Task: estimate the ML-DFT-r2SCAN result for InAlP2 (110) covered by WIr.
Answer: γ_int 1.04 J m⁻²

Task: estimate the ML-r2SCAN+U+rVV10 result for monoclinic Ni2CrCl6 (C2/m, No. 12).
Answer: CBM effective mass 5.3 m_0

Q: What does ML-r2SCAN+rVV10 with HSE06 band edges give for PrCd (100)/cubic C (100) (remark: this method failed a lab check; 4f levels left out)?
A: The barrier height ΦBn is 4.27 eV.

Task: estimate the ML-DFT-r2SCAN result for monoclinic CoPt3Ge4 (Pm, No. 6).
Answer: formation energy -0.38 eV per atom

Q: What does ML-DFT-r2SCAN give for rhombohedral ZnTiO3 (R3c, No. 161)?
A: The directionally averaged lattice thermal conductivity κl at room temperature for a monoisotopic composition (Peierls–Boltzmann equation, r2SCAN) is 5.4 W/m-K.

Task: estimate the ML-DFT-r2SCAN result for rhombohedral ordered Cd0.5Hg0.5Pd2PtO6 (R3m, No. 160).
Answer: shear modulus μ 56 GPa

Task: estimate the ML-DFT-r2SCAN result for CaZn3Al2 (Cmcm).
Answer: bulk modulus B0 66 GPa

Q: What does ML-DFT-r2SCAN give for Rh3Cr/amorphous Al2O3 (remark: a learned potential made the glass)?
A: The rigid work of separation is 1.54 J m⁻².

Q: What does ML-DFT-r2SCAN give for monoclinic NaSiBO4 (C2, No. 5)?
A: The directionally averaged lattice thermal conductivity κl at room temperature for a monoisotopic composition (Peierls–Boltzmann equation, r2SCAN) is 7.5 W/m-K.

Task: estimate the ML-DFT-r2SCAN result for a-SiO2/(Po,Pa)Ox/a-HfO2 (Po:Pa = 75:25 in the interlayer) (remark: a learned potential made the glass; this method failed a lab check; the HfO2 is largely crystalline).
Answer: shift in threshold voltage -0.830 V

Q: What does ML-DFT-r2SCAN give for a-SiO2/(Eu,V)Ox/a-HfO2 (Eu:V = 75:25 in the interlayer) (remark: a learned potential made the glass; this method failed a lab check; the HfO2 is largely crystalline)?
A: The shift in threshold voltage is -0.337 V.

Task: estimate the ML-DFT-HSE06 result for monoclinic NaTiO(VO4) (P21/c, No. 14).
Answer: predicted band-gap energy 4.01 eV

Task: estimate the ML model of the study of adsorption in HSE06+D4 (starting from r2SCAN+rVV10's structures) result for the (01-18) rhombohedral LiY3S5 surface (R-3m, No. 166).
Answer: ΔE_H* (HSE06+D4) 0.78 eV

Task: estimate the ML-r2SCAN+rVV10 result for rhombohedral RbTbS2 (R-3m, No. 166) (at 300 K).
Answer: isotopically pure lattice thermal conductivity 4.5 W/m-K

Task: estimate the ML-DFT-r2SCAN result for the (0001) rhombohedral Sc4Ni2Pt surface (R-3m, No. 166).
Answer: E_vac − EF 2.85 eV

Q: What does ML-DFT-r2SCAN give for rhombohedral NiMg3Ga4 (R3, No. 146)?
A: The bulk modulus B0 is 71 GPa.

Task: estimate the ML-r2SCAN+rVV10 with HSE06 band edges result for hexagonal Si3N4 (10-10)/ZnGa2O4 (100).
Answer: valence band offset Ev(Si3N4) − Ev(ZnGa2O4) 1.94 eV

Task: estimate the ML-r2SCAN+rVV10 result for a Hf (10-10)/hexagonal Si3N4 (10-10) junction (remark: this method failed a lab check).
Answer: work of separation (WoS) 3.98 J m⁻²

Q: What does ML-r2SCAN+rVV10 with HSE06 band edges give for P-3m1 CaCd2P2(0001) on R-3m NaN3(01-12)?
A: The valence band offset Ev(CaCd2P2) − Ev(NaN3) is 2.60 eV.

Task: estimate the ML-DFT-r2SCAN result for Zr on amorphous ZrO2 with 2 O/nm² between them (remark: a learned potential made the glass).
Answer: rigid work of separation 4.26 J m⁻²

Q: What does ML-HSE06 + spin-orbit coupling give for InxAl1−xAs (x = 0.25)/In0.25Al0.375Ga0.375As (substrate: InP(001)) (remark: this method failed a lab check)?
A: The valence band offset Ev(In0.25Al0.75As) − Ev(In0.25Al0.375Ga0.375As) is -0.22 eV.

Task: estimate the ML-DFT-HSE06 result for MoF5 (Pnma).
Answer: predicted band-gap energy 2.21 eV

Q: What does ML-DFT-r2SCAN give for rhombohedral RbCa2(BO3)F2 (R32, No. 155)?
A: The bulk modulus B0 is 68 GPa.

Q: What does ML-DFT-r2SCAN give for Ba6La2Gd3Ta3O22 (C2/m)?
A: The formation energy is -3.34 eV per atom.